Output of a DFT surrogate for possibly hypothetical materials

When fluorine incorporated on the oxygen sublattice (FO) in monoclinic calcium gallate (in the growth that favours it most) is calculated with ML-r2SCAN with HSE06 band edges (remark: further charges may be stable), the formation energy with Fermi level in mid gap is 0.1 eV.
When zinc selenate in P-1, #2 is calculated with ML-r2SCAN+U+rVV10, the estimated band gap is 3.3 eV.
When a crystalline La$_3$TaN$_4$/a-ZrO$_2$ stack is calculated with ML-r²SCAN (remark: a learned potential made the glass), the unrelaxed work of separation is 2.9 J/m².
We ran ML-r²SCAN on a TiSi/a-SiO$_2$ stack (remark: a learned potential made the glass; this method failed a lab check) and found that its effective work function is 4.0 eV.
When Ag2MgCoF6 in C2/m is calculated with ML-r2SCAN+U and HSE06, the electronic permittivity is 2.6.
When V$_3$Mg$_2$Hf$_3$ in Immm, #71 is calculated with ML-r²SCAN, the plasma frequency is 2.3 eV.
We ran ML-r2SCAN+rVV10 on Ca6Al3Tl4ZnBr21 in P21/m and found that its estimated band gap is 2.8 eV.
We ran ML-r2SCAN+rVV10 with HSE06 band edges on SrMg$_2$As$_2$(0001) grown on Ta$_3$N$_5$(001) and found that its valence offset (film less substrate) is 1.2 eV.
When BaSrAlGeAs in P21/m is calculated with ML-r²SCAN, the shear modulus is 21 GPa.
We ran ML-r²SCAN on NbZn$_2$Mo$_2$Ru in I4/mmm, #139 and found that its plasma frequency is 4.1 eV.
We ran ML-r²SCAN on Ti solute in Cu at 500 K and found that its free energy of segregation to grain boundaries is -0.5 eV.
When C$_6$H$_4$N$_2$O$_4$ in Cmc2$_1$, #36 is calculated with ML-r2SCAN+rVV10, the hole mass is 5 m_e.
We ran ML-r²SCAN on Cd$_2$SeTe(110) covered by Be and found that its interface energy is 1.6 J/m².
We ran ML-r²SCAN on Mg$_3$Al$_3$NbSi$_2$O$_{14}$ in Immm, #71 and found that its hole mass is 3 m_e.
We ran ML-r²SCAN on SrMnSiO5 in C2/c and found that its bulk modulus is 146 GPa.
When scheelite-type lithium scandium tetrafluoride is calculated with ML-r²SCAN, the electron effective mass is 19 electron masses.
When Ba$_{23}$SnPb$_4$O$_{32}$ in Amm2, #38 is calculated with ML-HSE06, the estimated band gap is 1.7 eV.
We ran ML-r2SCAN+rVV10, without spin-orbit coupling, over all directions on ZrSnSi$_2$Se$_6$ in P-31c, #163 and found that its electron effective mass is 1.8 electron masses.
We ran ML-r2SCAN+U on Li36Mn3AlIrO25 in Cmcm and found that its hole mass is 19 m_e.
We ran ML-r²SCAN on the (101) surface of BaNi11 in I41/amd and found that its work function is 3.2 eV.
When the TiS$_2$/WSe$_2$ monolayer contact is calculated with ML-r2SCAN+rVV10 with HSE06 band edges (remark: this method failed a lab check), the electron barrier is 1.9 eV.
We ran ML-r²SCAN on Mn2CrSiPdPt3 in P3 and found that its formation energy is -0.6 eV per atom.
We ran ML-RPBE on the (10-10) facet of W$_{15}$Te$_{19}$ in P6$_3$/m, #176 and found that its adsorption energy of H by RPBE is -0.1 eV.
We ran ML-r²SCAN on Ga4IrO8 in C2/m and found that its shear modulus is 71 GPa.
When Ge(110) covered by ScNi$_2$ is calculated with ML-r²SCAN, the interface energy is 0.0 J/m².
We ran ML-r²SCAN on CoPTe in Pca2$_1$, #29 (at 300 K) and found that its isotopically pure lattice thermal conductivity is 20 W/(m K).
When NbS3O8 in Immm is calculated with ML-r2SCAN+U, the bulk modulus is 33 GPa.
When the (110) facet of GdEr$_4$Au in F-43m, #216 is calculated with ML-r²SCAN, the surface energy is 1.1 J/m².
When glassy Sn$_{52}$Sb$_{15}$Te$_{33}$ (at.%) is calculated with ML-r2SCAN+rVV10 (remark: a learned potential made the glass), the formation energy is 0.0 eV/atom.
We ran ML-r²SCAN on amorphous Ti55Si23Zr22 (remark: a learned potential made the glass) and found that its formation energy is -0.3 eV/atom.
We ran ML-r²SCAN on Y$_5$In$_9$Ir$_2$O$_{16}$ in Fd-3m, #227 and found that its formation energy is -2.2 eV per atom.
We ran ML-r²SCAN on CoAu$_3$C$_3$ in Pnma, #62 and found that its bulk modulus is 118 GPa.